Machine-learning estimates, not calculations

{"formula": "α-quartz germanium dioxide", "sg": "P3₁21", "case": "scandium–yttrium complex (ScGe–YGe)", "xc": "ML-HSE06", "remark": "shallow levels aren't counted", "(0/−) charge transition level above the VBM [eV]": 2.08}
{"formula": "HZO", "sg": "Pc", "case": "iron–yttrium complex (FeZr–YZr), an ordered alloy", "xc": "ML-predicted HSE06", "remark": "shallow levels aren't counted", "(0/−) charge transition level above the VBM [eV]": 1.03}
{"formula": "fluorite calcium fluoride", "case": "gallium–sodium complex (GaCa–NaCa)", "xc": "surrogate HSE06", "remark": "shallow levels aren't counted", "(0/2−) charge transition level above the VBM [eV]": 7.63}
{"formula": "corundum (alumina)", "case": "selenium–tungsten complex (SeO–WAl)", "xc": "estimated HSE06", "remark": "shallow levels aren't counted", "(−/2−) charge transition level above the VBM [eV]": 7.19}
{"formula": "zinc-blende GaAs", "sg": "F-43m", "case": "interstitial Cl next to interstitial Cr", "xc": "ML-HSE06", "remark": "shallow levels aren't counted", "(2+/+) charge transition level above the VBM [eV]": 0.17}
{"formula": "wurtzite beryllium oxide", "sg": "P6₃mc", "case": "fluorine–nitrogen complex (F_O–Nᵢ)", "xc": "ML-HSE06", "remark": "shallow levels aren't counted", "(0/2−) charge transition level above the VBM [eV]": 6.24}
{"formula": "cubic yttrium oxide", "sg": "Ia3̄", "case": "silicon–zinc complex (SiY–ZnY)", "xc": "estimated HSE06", "remark": "shallow levels aren't counted", "(2+/+) charge transition level above the VBM [eV]": 0.86}
{"formula": "ferroelectric orthorhombic hafnium oxide", "case": "beryllium–lithium complex (BeHf–LiHf)", "xc": "surrogate HSE06", "remark": "shallow levels aren't counted", "(+/0) charge transition level above the VBM [eV]": 0.83}
{"formula": "β-silicon nitride", "sg": "P6₃/m", "case": "aluminum–beryllium complex (AlSi–BeSi)", "xc": "estimated HSE06", "remark": "shallow levels aren't counted", "(0/−) charge transition level above the VBM [eV]": 0.58}
{"formula": "wurtzite gallium nitride", "sg": "P6₃mc", "case": "niobium–phosphorus complex (NbGa–PN)", "xc": "surrogate HSE06", "remark": "shallow levels aren't counted", "(2+/+) charge transition level above the VBM [eV]": 2.01}
{"formula": "diamond cubic Si", "sg": "Fd-3m", "case": "P on Si's site next to interstitial Na", "xc": "estimated HSE06", "remark": "shallow levels aren't counted", "(2+/0) charge transition level above the VBM [eV]": 0.84}
{"formula": "4H-SiC", "sg": "P63mc", "case": "Be on Si's site next to Cu on C's site", "xc": "ML-estimated HSE06", "remark": "shallow levels aren't counted", "(2−/3−) charge transition level above the VBM [eV]": 2.76}